Machine-learning estimates, not calculations

ML-predicted r²SCAN+rVV10 predicts that Fm-3m Co(111) on I-4 InPS4(100) (remark: this method failed a lab check: work of separation) has a separation work of 1.76 J m-2.

ML-predicted r²SCAN+rVV10 predicts that Fm-3m Ag (110) with a P63/mmc Pm (0001) overlayer has a separation work of 2.3 J m-2.

ML-predicted r²SCAN+rVV10 gives Cmcm TiSi2(021) on P63/mmc NiAs(10-10) a separation work of 2.23 J m-2.

ML-predicted r²SCAN+rVV10 gives Fm-3m HfC(100) on Fm-3m BaTe(100) (remark: this method failed a lab check: work of separation) a separation work of 0.62 J m-2.

ML-predicted r²SCAN+rVV10 gives Pnma Sr3SiO (010) with a Fm-3m Pt (111) overlayer (remark: this method failed a lab check: work of separation) a separation work of 2.13 J m-2.

ML-predicted r²SCAN+rVV10 predicts that I4/mmm TiAl3 (112) with a Pmmn RuB2 (100) overlayer has a separation work of 3.59 J m-2.

ML-predicted r²SCAN+rVV10 predicts that Pnma CaZrO3(001) on P-43m Cu3NbSe4(110) has a separation work of 0.91 J m-2.

ML-predicted r²SCAN+rVV10 gives P213 CoSi (100) with an Imma BaAg2 (121) overlayer a separation work of 2.02 J m-2.

ML-predicted r²SCAN+rVV10 gives I4/mcm Mo2B (101) with a C2/c Cu6Sn5 (001) overlayer a separation work of 3.48 J m-2.

ML-predicted r²SCAN+rVV10 gives R-3m AgInO2 (01-12) with a Fm-3m Na2Se (110) overlayer a separation work of 0.92 J m-2.

ML-predicted r²SCAN+rVV10 gives Fm-3m CaSe (100) with a P63/mmc PtSn (10-10) overlayer (remark: this method failed a lab check: work of separation) a separation work of 0.77 J m-2.

ML-predicted r²SCAN+rVV10 gives P6/mmm ThIr5(10-10) on P312 SrGeTeO6(11-20) (remark: this method failed a lab check: work of separation) a separation work of 3.56 J m-2.

ML-predicted r²SCAN+rVV10 gives R-3c LaAlO3 (01-12) with an I41/a BaWO4 (001) overlayer a separation work of 1 J m-2.

ML-predicted r²SCAN+rVV10 gives R-3m RbSmO2(10-14) on Cc Cu2SiSe3(010) a separation work of 0.81 J m-2.

ML-predicted r²SCAN+rVV10 gives R-3m RbHoSe2(10-14) on R-3m RbErO2(10-14) a separation work of 0.67 J m-2.

ML-predicted r²SCAN+rVV10 predicts that Fd-3m Bi2Ir2O7 (111) with a Fm-3m Cu (110) overlayer has a separation work of 1.98 J m-2.